Surrogate-model predictions

When He_{i} migration in Ir (iridium) is calculated with ML-r2SCAN, the migration barrier is 0.39 eV.

We ran estimated r2SCAN on diffusion of Nb-site B via Nb vacancies in Nb (columbium) and found that its migration barrier is 1.1 eV.

We ran estimated r2SCAN on diffusion of As-site P via As vacancies in GaAs (gallium monoarsenide) (3+ charge state) and found that its migration barrier is 2.01 eV.

When As migration by the interstitial mechanism in ZrO2 [P21/c] (monoclinic, charge +3) is calculated with estimated r2SCAN, the migration barrier is 3.04 eV.

We ran ML-estimated r2SCAN on Ru_{i} migration in BN (boron nitride) [No. 194] (hexagonal, 2+ charge state) and found that its migration barrier is 0.65 eV.

When Ti_{i} migration in AlN (aluminium nitride) (neutral charge state) is calculated with ML-predicted r2SCAN, the migration barrier is 2.2 eV.

We ran ML-estimated r2SCAN on Zr migration by the interstitial mechanism in YF3 [Pnma] (orthorhombic, charge 0) and found that its migration barrier is 1.1 eV.

When Zr migration by the interstitial mechanism in YOF [R-3m] (rhombohedral, charge +2) is calculated with ML-r2SCAN, the migration barrier is 1.98 eV.

When Pd_{i} migration in Sc2O3 (scandium sesquioxide) [No. 206] (bixbyite, neutral charge state) is calculated with estimated HSE06, the migration barrier is 0.87 eV.

When Sn_{i} migration in Y3Al5O12 (yttrium aluminium garnet) [No. 230] (garnet, 4+ charge state) is calculated with ML-predicted HSE06, the migration barrier is 1.68 eV.

When diffusion of O-site N via O vacancies in HfO2 (hafnium(IV) oxide) [No. 14] (monoclinic, 1+ charge state) is calculated with ML-predicted r2SCAN, the migration barrier is 2.24 eV.

When Zr_{i} migration in C (carbon) [No. 227] (diamond-cubic, 2+ charge state) is calculated with ML-r2SCAN, the migration barrier is 2.65 eV.